Machine-learning estimates, not calculations

Formula & Method & Remark & Work of separation [J/m²] \\
\hline
orthorhombic BaPdS$_{2}$ (110)/cubic BaSnO$_{3}$ (110) interface & ML-r²SCAN+rVV10 & - & 0.76 \\
cubic ScPt$_{3}$ (100)/tetragonal Pd$_{4}$S (001) interface & ML-r²SCAN+rVV10 & - & 3.77 \\
hexagonal LiPd (10$\bar{1}$1)/cubic Rh (100) interface & ML-r²SCAN+rVV10 & - & 3.57 \\
hexagonal Pd$_{2}$Ge (10$\bar{1}$0)/cubic Rb$_{2}$O (110) interface & ML-r²SCAN+rVV10 & this method failed a lab check: work of separation & 1.34 \\
Pnma PdSi(101) on I4/mmm Mn2Au(110) & ML-r²SCAN+rVV10 & - & 2.47 \\
P63/mmc Ru(0001) on P63mc BeO(0001)B & ML-r²SCAN+rVV10 & this method failed a lab check: work of separation & 1.66 \\
orthorhombic CaAg (001)/tetragonal SrGa$_{4}$ (112) interface & ML-r²SCAN+rVV10 & - & 1.47 \\
hexagonal NbN (10$\bar{1}$0)/tetragonal YB$_{4}$ (100) interface & ML-r²SCAN+rVV10 & - & 2.14 \\
Cd(0001) on BeO(11−20) (wurtzite structure) & ML-r²SCAN+rVV10 & this method failed a lab check: a work of adhesion's change between two substrates & 0.35 \\
hexagonal Mg (10$\bar{1}$0)/hexagonal ThIr$_{5}$ (11$\bar{2}$1) interface & ML-r²SCAN+rVV10 & - & 3.38 \\
Cd (0001)/YF$_{3}$ (001) interface & ML-r²SCAN+rVV10 & this method failed a lab check: a work of adhesion's change between two substrates & 0.37 \\
cubic Pb (100)/cubic PrB$_{6}$ (111) interface & ML-r²SCAN+rVV10 & - & 0.83 \\